Wherever a method is named below, the value is a machine-learned estimate of what it would give, not a calculation or measurement. Some random noise has been added.

Density functional theory with surrogate DFT-r2SCAN puts the work of separation (relaxed, with the impurity staying on whichever surface gives the lower energy) for Pt(111) on corundum-structured Al2O3(0001) with 8.9 N atoms per square nanometre between them (remark: not checked against measurements) at about 0.02 J/m2.
The surrogate r²SCAN+rVV10 result for the work of separation (relaxed, with the impurity staying on whichever surface gives the lower energy) of a film of Ru(0001) on TaB(111) with 8.2e14 O atoms per square centimetre at the interface (remark: this method has passed no lab check, and failed one on pairs that react) is 1.3 J/m2.
With surrogate r²SCAN+rVV10, the work of adhesion (energy per area to part the interface into relaxed surfaces, leaving the impurity where the energy is lower) for the CuPd(110)/Mo2N(001) interface with 5.5e14 atoms/cm² of P (remark: this method has passed no lab check, and failed one on pairs that react) is about 2.8 J/m2.
The surrogate r²SCAN+rVV10 functional places the relaxed separation energy per unit area for Mo(110) on Hf-terminated SrHfO3(101) with 1.4e15 O atoms per square centimetre between them (remark: this method failed a lab check: a work of adhesion's change between two substrates) at 0.8 J/m2.
At the surrogate DFT-r2SCAN level, the impurity-modified work of separation for Au(001) on MoO2(010) with an amount of H equivalent to 0.60 ML where the two meet (remark: not checked against measurements) is 0.0 J/m2.
Result for Al(111) deposited over a sheet density of 6.2e14 O atoms per cm² on MoSi2(101) (remark: this method has passed no lab check, and failed one on pairs that react), surrogate r²SCAN+rVV10 level, work of separation after relaxation: 1.4 J/m2.
Modelling the CoAl(110)/ε-TaN-structured TaN(11-20) boundary decorated with a sheet density of 1.4e15 Cl atoms per cm² (remark: this method has passed no lab check, and failed one on pairs that react) with surrogate r²SCAN+rVV10, one finds that the work of adhesion (energy per area to part the interface into relaxed surfaces, leaving the impurity where the energy is lower) is about 1.5 J/m2.
For the relaxed work of adhesion for Bi(0001) in contact with Mo2N(100) across an interface containing a sheet density of 6.0e14 N atoms per cm² (remark: not checked against measurements), the surrogate DFT-r2SCAN value is about 0.42 J/m2.
Based on surrogate r²SCAN+rVV10, the relaxed work of separation (cost per unit area of detaching the film, with the impurity on the more favourable face) for Ru(0001) deposited over 0.43 ML of C on Ta2C(01-12) (remark: this method has passed no lab check, and failed one on pairs that react) is estimated at about 4.06 J/m2.
What does surrogate r²SCAN+rVV10 give for the impurity-modified work of separation of the Au(111)/NbSi2(11-21) junction incorporating 7.8 atoms/nm² of Ti (remark: this method has passed no lab check, and failed one on pairs that react)? about 3.67 J/m2.
Based on surrogate DFT-r2SCAN, the relaxed separation work (lower of the values for leaving the impurity on the film or on the substrate) for W(110) in contact with Pd2Si(10-11) across an interface containing 3.5 atoms of Cl per square nanometre (remark: not checked against measurements) is estimated at about 1.35 J/m2.
Question: For Au(111) on Co-terminated CoSi(111) with 0.38 ML of C trapped beneath the film (remark: not checked against measurements), what is the relaxed separation work in surrogate DFT-r2SCAN? Answer: 1.5 J/m2.
The relaxed adhesion energy (work per area to split the interface, minimized over which surface keeps the impurity) for ZrC(110) covered first with H impurities at 4.0e14 cm⁻² and then with Ru(0001) (remark: not checked against measurements), according to surrogate DFT-r2SCAN, is 3.4 J/m2.
Property: work of separation (relaxed separated slabs minus the joined interface, per unit area, with the impurity on its preferred side); system: the Pt(001)-on-RuO2(110) interface carrying Mn at 0.69 monolayer coverage (remark: not checked against measurements); surrogate DFT-r2SCAN value: 3.34 J/m2.
